Surrogate-model predictions

estimated r2SCAN+rVV10 gives Mg(0001) on LaScO3(100) (orthorhombic perovskite structure) (remark: this method failed a lab check: a work of adhesion's change between two substrates) a work of separation of 1.01 J/m^2.
estimated r2SCAN+rVV10 predicts that P-3m1 Ag2BaS2(0001) on R-3m Bi2Te2Se(0001) has a work of separation of 0.57 J/m^2.